These calculated values have been blurred a little, so none is exact.

The table lists the approximate HSE pairing energy (> 0 is attractive) for Fermi level in the middle of the gap for the vacancy-phosphorus pair (v_Si–P_C) in 4H-silicon carbide (remark: P_C–v_Si(0) can rearrange into a lower defect; P_C–v_Si can rearrange into a lower defect; v_Si can rearrange into a lower defect) as 2.55 eV.
For a vacancy of O next to interstitial H in cubic Y2O3 (Ia-3) (remark: the atom fills the vacancy), the pairing energy (> 0 is attractive) for neutral pair from neutral constituents expected from approximate HSE is 3.55 eV.
Checked the approximate HSE E_c − ε(2+/1+) for the fluorine-silicon pair (F_i–Si_Ga) in monoclinic IGZO (P2/m, #10, an ordered alloy) (remark: Si_Ga–F_i(+2) can rearrange into a lower defect; Si_Ga–F_i can rearrange into a lower defect; the host may rearrange around Si_Ga–F_i(+2)) and got about 2.89 eV.
The approximate r²SCAN data give the ΔE_m for 3D migration for Ni migration by the interstitial mechanism in ZnTe (F-43m, zinc-blende, charge +1, unpaired electrons: 1) (remark: By the program's test, r2SCAN's top is a crossing of two electronic states, and not a smooth saddle) as about 0.23 eV.
With exchange and correlation described by approximate r²SCAN, the ΔE_m for 3D migration for Ar migration by the interstitial mechanism in CdTe (F-43m, zinc-blende, charge 0) is about 1.23 eV.
Based on approximate r²SCAN, the pairing energy (> 0 is attractive) for F_O¹⁺ + La_Hf¹⁻ -> (F_O–La_Hf)⁰ for the lanthanum-fluorine pair (La_Hf–F_O) in monoclinic hafnium oxide (P21/c, #14) is estimated at 0.75 eV.
System: Sn on Hf's site next to Ti on Hf's site in monoclinic HfO2 (P21/c); functional: approximate HSE; metastable E_c − ε(2-/3-): 0.75 eV.
Checked the approximate r²SCAN E_bind of the vacancy-impurity complex (attractive if > 0) for vacancy-mediated zinc diffusion on the nickel sublattice in fcc nickel (Fm-3m, #225) and got 0.08 eV.
With exchange and correlation described by approximate HSE, the ε(3+/1+) − E_v for the carbon-boron pair (C_O–B_Si) in α-quartz silica (remark: B_Si–C_O(+3) may not be converged; the host may rearrange around B_Si–C_O(+3)) is about 1.29 eV.
Within the approximate r²SCAN (Ansatz, unrelaxed) approximation, the ΔE_seg (bulk reference) for B for Si in plane 3 (site 1, with 4 Si as neighbours) at a contact of amorphous Ti0.50Si0.50 on Si, sample 17 takes the value -0.58 eV.
Density functional theory with approximate r²SCAN puts the ε(1-/3-) − E_v for Si on Sc's site next to a vacancy of O in cubic Sc2O3 (Ia-3) at 5.02 eV.
